Predictions of a model fitted to DFT for real and hypothetical materials (not calculations)

ML-r2SCAN with HSE06's shift predicts that amorphous Ti54Mg46 oxide (remark: a learned potential made the glass; this method failed a lab check) has a predicted optical gap E_opt from Tauc extrapolation of 4.3 eV.
ML-r²SCAN gives a neutral ruthenium vacancy in Ru2CrHf (Fm-3m, No. 225) (Ru-rich growth conditions) an E_f of 1.7 eV.
ML-r²SCAN predicts that the (110) facet of Sr6Ca2La (P-1, No. 2) has a surface energy per unit area of 0.4 J/m^2.
ML-r²SCAN gives the (001) facet of TiAg3 (Pmmn, No. 59) a surface energy per unit area of 1.2 J/m^2.
ML-r²SCAN gives La4NiCu2Ga (R-3m, No. 166) an E_f of -0.2 eV/atom.
ML-r²SCAN predicts that Li2Be13Fe2Cu2Pd2 (C2, No. 5) has a shear modulus of elasticity of 101 GPa.
ML-r²SCAN predicts that AlBi3Pt6Se4 (Imm2, No. 44) has a plasma frequency of 2.5 eV.
ML-r²SCAN predicts that the (11-20) surface of CaFe4Cu (P-6m2) has a surface energy per unit area of 1.5 J/m^2.